Output of a DFT surrogate for possibly hypothetical materials (not first-principles results)

Calculations on a neutral Zn vacancy in Sc4IrZn3 (P4/mmm) (Zn-rich) with ML-r²SCAN yield an E_form of 1.48 eV.
Calculations on the Cu interstitial in Bi4V2O11 (P-1, triclinic) with ML-DD-RSH-CAM (remark: further charges may be stable) yield an E(+1/0) - E_VBM of 2.90 eV.